- CaMo$_{2}$O$_{7}$ [P2$_{1}$], (001) surface plane: ML-r2SCAN surface energy σ 0.25 J m-2
- Pd (100) contact to Sb$_{2}$Te$_{3}$ monolayer: ML-r2SCAN+rVV10 unrelaxed W$_{sep}$ 2.36 J m-2
- film of Ce (001) on AlF$_{3}$ (01$\bar{1}$2): ML-r2SCAN+rVV10 with HSE06 band edges Schottky barrier height for electrons 2.24 eV
- Ag (110) contact to ZrS$_{2}$ monolayer: ML-r2SCAN+rVV10 unrelaxed W$_{sep}$ 0.92 J m-2
- Al$_{7}$Ag$_{17}$Sn$_{2}$ [P$\bar{1}$], (001) surface plane: ML-r2SCAN surface energy σ 0.73 J m-2
- C$_{14}$H$_{10}$BrNO$_{3}$S [P$\bar{1}$]: ML-HSE06 predicted E$_{g}$ 3.75 eV
- PaOTeBr [R3m]: ML-r2SCAN+rVV10 predicted E$_{g}$ 0.46 eV
- Si$_{3}$Ge (110) [P$\bar{4}$m2] [diamond structure (100)] on LaOF (101) [P4/nmm]: ML-r2SCAN+rVV10 (remark: this method failed a lab check) work of separation 1.27 J m-2
- Ba$_{2}$GeRuO$_{6}$ [P2]: ML-r2SCAN+U formation energy from the elements -2.26 eV per atom
- TiSi$_{2}$ (010) [Cmcm]/LiC (011) [Immm], coincidence cell 4: ML-r2SCAN+rVV10 with HSE06 band edges (remark: this method failed a lab check) Schottky barrier height for electrons 0.64 eV
- Ir$_{3}$Ga [Pm$\bar{3}$m], (111) surface plane: ML-RPBE adsorption energy of atomic oxygen at the GGA-RPBE level 0.66 eV
- Sr3Ge2S2 [P2/c]: ML-r2SCAN bulk modulus B 42.2 GPa
- Mo (100) contact to MoSe$_{2}$ monolayer: ML-r2SCAN+rVV10 unrelaxed W$_{sep}$ 2.01 J m-2
- Sr$_{4}$HgCdGa$_{2}$ [R$\bar{3}$m]: ML-r2SCAN bulk modulus B 31.3 GPa
- HfPt3 on c-BN(001): ML-r2SCAN interfacial energy per unit area (γ$_{int}$) 4.35 J m-2
- CsRb$_{3}$Sm$_{4}$Mg$_{4}$Se$_{12}$ [P1]: ML-r2SCANh high-frequency dielectric constant 4.60